Estimates for ideal, clean interfaces

[estimated r2SCAN+rVV10] tetragonal indium(110) covered by cubic neodymium monoselenide (100): work of separation = 1.01 J/m²